Neural-network predictions (not calculations):

ML-r2SCAN run on HgZnTbKH₄ (space group No. 121) finished: effective hole mass = 0.67 m_e
ML-HSE06 run on Be₇Mn₃As₂P₆ (space group No. 43), V_As (remark: further charges may be stable) finished: acceptor ionization energy (0/-1) = 0.74 eV
ML-r2SCAN+rVV10 run on amorphous As₀.₃₉Te₀.₃Sb₀.₂₆Se₀.₀₅ (remark: a learned potential made the glass) finished: E = 23.8 GPa
ML-HSE06 + spin-orbit coupling run on InAs0.4375P0.5625/In0.125Al0.875As0.6875Sb0.3125 on InP(001) (remark: this method failed a lab check) finished: valence-band offset (first layer minus the second layer) = -0.10 eV
ML-r2SCAN run on Zn₄Ir (space group No. 87) finished: ħω_p = 5.26 eV
ML-r2SCAN+rVV10 run on Fm-3m Al(100) on P-3m1 Pr2O2Se(0001) (remark: this method failed a lab check) finished: interface separation energy = 1.03 J/m^2
ML-r2SCAN with HSE06 band edges run on wurtzite-derived Mg₂PN₃, C_N (remark: further charges may be stable) finished: (+1/0) donor level above the valence band = 0.22 eV
ML-r2SCAN+rVV10 run on amorphous Si₀.₆₇Ga₀.₁₉Ge₀.₁₄ (remark: a learned potential made the glass) finished: E = 98 GPa
ML-r2SCAN run on a-SiO₂/a-HfO₂ (oxide layer: 50% Tb + 50% Nb) (remark: a learned potential made the glass; this method failed a lab check; the HfO2 is largely crystalline) finished: threshold voltage shift = -0.192 V
ML-r2SCAN run on Zn₄RuTi₅ (space group No. 123), (103) face finished: work function φ = 4.24 eV
ML-r2SCAN run on V₃B₂ contact on AlAs(110) finished: interface energy per unit area = 1.76 J/m^2
ML-RPBE run on Pd₃Ni₉Cu₂Fe₂ (space group No. 123), (112) face finished: E_ads(H) from RPBE = -0.44 eV